## tetragonal MnFe3Ge4 (P4/mmm)
ML-r²SCAN results
reflectance (550 nm): 52.0 %

## trigonal Sc3PtCu2 (P-3m1)
ML-r²SCAN results
reflectance (550 nm): 39.4 %

## Sr3Rh4Sb4 (Immm)
ML-r²SCAN results
reflectance (550 nm): 47.8 %

## orthorhombic Mg2Cu8Zn (Imm2)
ML-r²SCAN results
reflectance (550 nm): 75.9 %